# Estimates from a network trained on simulations for materials that may not exist (not simulated directly)

Calculations on MnCo₃P₂Pd₃ (P6₃/mmc) with ML-r²SCAN yield an ε2 at 1 eV excluding the intraband (Drude) term of 34.6.
Calculations on ZrNbAl₄ (F4̄3m) with ML-r²SCAN yield an ε2 at 1 eV excluding the intraband (Drude) term of 30.0.
With ML-r²SCAN, we obtain for CaRh6Ga3Si (P-6m2) an ε2 at 1 eV excluding the intraband (Drude) term of 38.5.
With ML-r²SCAN, we obtain for ScTi₄Co₅ (P4/mmm) an ε2 at 1 eV excluding the intraband (Drude) term of 13.4.